Estimated by a model fitted to DFT

CaF2 [Fm-3m], S on the F site paired with Y in place of one Ca atom by ML-estimated HSE06 → binding energy of the pair in charge state -2 0.33 eV